Rough figures, taken from calculations and perturbed at random

β-Ga2O3 (C2/m), Ge_Ga-V_Ga complex by approximate HSE06 (remark: v_Ga can rearrange into a lower defect) => Fermi-level-dependent binding energy at the conduction band's bottom 1.72 eV
m-HfO2, Sr on Hf's site next to a vacancy of O by approximate HSE06 => binding energy (positive if they attract) (Sr_Hf(-2) + v_O(0) → Sr_Hf–v_O(-2)) 0.33 eV